Calculated results with some random noise added

monoclinic HfO2 in P21/c, Zr in place of one Hf atom paired with an O atom at an interstitial site
functional: approximate HSE06
transition level above valence band (+2/0): 1.36 eV